Machine-learning estimates, not calculations

| compound | symmetry | system | functional | remark | result |
|---|---|---|---|---|---|
| α-Al2O3 | R-3c | Ag on Al's site next to interstitial H | ML-estimated HSE | shallow levels aren't counted | (0/1+) charge transition level above the VBM 0.88 eV |
| CoSi2 | Fm-3m | K migration by the vacancy mechanism, fluorite-type, on Si's site, paired with a vacancy of Si | ML-r²SCAN | - | migration barrier 2.38 eV |
| HfZrO4 (HZO) | Pc | pair made of Ca on the Zr site and Ti on the Hf site, compositionally ordered alloy | ML-predicted HSE | - | binding energy of the complex (Ca_Zr[0] + Ti_Hf[0] -> (Ca_Zr-Ti_Hf)[0], energy cost of separating the pair) 0.46 eV |
| A-lanthanum oxide | - | pair made of I on the O site and K at an interstitial site | ML-predicted HSE | shallow levels aren't counted | (2-/0) charge transition level above the VBM 5.18 eV |
| HfO2 (hafnium oxide) | Pca21 | pair made of Li on the Hf site and Mg on the Hf site | ML-HSE | - | binding energy of the complex (Li_Hf[3-] + Mg_Hf[2-] -> (Li_Hf-Mg_Hf)[5-], energy cost of separating the pair) -0.82 eV |
| zinc-blende ZnSe | F-43m | pair made of Y on the Zn site and H at an interstitial site | ML-predicted HSE | shallow levels aren't counted | (0/2+) charge transition level above the VBM 1.19 eV |
| bixbyite In2O3 | Ia-3 | Ca on In's site next to interstitial O | ML-predicted HSE | shallow levels aren't counted | (1-/0) charge transition level above the VBM 1.66 eV |
| m-zirconia | - | pair made of Ta on the Zr site and vanadium at an interstitial site | ML-HSE | shallow levels aren't counted | (0/1+) charge transition level above the VBM 4.27 eV |